Estimates for ideal, clean interfaces

SrRuO3(010)/MnSe(100) junction by surrogate r2SCAN+rVV10 (remark: this method failed a lab check: work of separation) => work of interfacial separation 1.98 J/m2